glassy LaTeAlOx (La:Te:Al = 56:38:6) / ML-r²SCAN (remark: a learned potential made the glass) / static relative permittivity: 18.7
glassy hafnium silicon germanium oxide (Hf0.76Si0.17Ge0.07O2) / ML-r²SCAN (remark: a learned potential made the glass) / static relative permittivity: 14.7
glassy scandium lanthanum oxide (Sc0.69La0.31O1.5) / ML-r²SCAN (remark: a learned potential made the glass) / static relative permittivity: 22.6
amorphous B55Ta24As21 oxide / ML-r²SCAN (remark: a learned potential made the glass) / static relative permittivity: 7.8
glassy In-W-O (cation ratio In:W = 62:38) / ML-r²SCAN (remark: a learned potential made the glass) / static relative permittivity: 14.4
amorphous La54Si35Ti11 oxide / ML-r²SCAN (remark: a learned potential made the glass) / static relative permittivity: 16.9
amorphous La29Ti28Nb23Zr20 oxide / ML-r²SCAN (remark: a learned potential made the glass) / static relative permittivity: 24.7
glassy Si-Bi-Zr-O-N (cation ratio Si:Bi:Zr = 41:42:17, N/(N+O) = 0.38) / ML-r²SCAN (remark: a learned potential made the glass) / static relative permittivity: 18.6
glassy niobium tellurium oxide (Te/(Nb+Te) = 0.14) / ML-r²SCAN (remark: a learned potential made the glass) / static relative permittivity: 25.1
amorphous Sn54Zr33Zn7W6 oxide / ML-r²SCAN (remark: a learned potential made the glass) / static relative permittivity: 16.9
glassy HfZrYOx (Hf:Zr:Y = 42:31:27) / ML-r²SCAN (remark: a learned potential made the glass) / static relative permittivity: 20.9
glassy Si-La-O-N (cation ratio Si:La = 80:20, N/(N+O) = 0.38) / ML-r²SCAN (remark: a learned potential made the glass) / static relative permittivity: 10.0
glassy Sn-Zn-In-O (cation ratio Sn:Zn:In = 46:38:16) / ML-r²SCAN (remark: a learned potential made the glass) / static relative permittivity: 14.9
amorphous Ge90Ni10 oxynitride with 33% N / ML-r²SCAN (remark: a learned potential made the glass) / static relative permittivity: 8.9
glassy GaSiOx (Ga:Si = 52:48) / ML-r²SCAN (remark: a learned potential made the glass) / static relative permittivity: 6.77
glassy TiBSiOx (Ti:B:Si = 60:21:19) / ML-r²SCAN (remark: a learned potential made the glass) / static relative permittivity: 13.6
amorphous Si35B25Al25Ti15 oxide / ML-r²SCAN (remark: a learned potential made the glass) / static relative permittivity: 5.76
glassy PbLaAlZrOx (Pb:La:Al:Zr = 38:29:20:13) / ML-r²SCAN (remark: a learned potential made the glass) / static relative permittivity: 20.0
amorphous Ta66Ga23In11 oxide / ML-r²SCAN (remark: a learned potential made the glass) / static relative permittivity: 15.7
glassy GeZnWOx (Ge:Zn:W = 45:43:12) / ML-r²SCAN (remark: a learned potential made the glass) / static relative permittivity: 10.1
glassy Ag–Ge–Te–Se (15 at.% Ag, 40 at.% Ge, 26 at.% Te and 19 at.% Se) / ML-r²SCAN (remark: a learned potential made the glass) / static relative permittivity: 28.2
glassy ZrTaOx (Zr:Ta = 50:50) / ML-r²SCAN (remark: a learned potential made the glass) / static relative permittivity: 21.3
glassy Ge–Si–Te–Se (18 at.% Ge, 30 at.% Si, 24 at.% Te and 28 at.% Se) / ML-r²SCAN (remark: a learned potential made the glass) / static relative permittivity: 12.1
glassy tantalum titanium barium oxide (Ti/(Ta+Ti+Ba) = 0.16, Ba/(Ta+Ti+Ba) = 0.08) / ML-r²SCAN (remark: a learned potential made the glass) / static relative permittivity: 20.0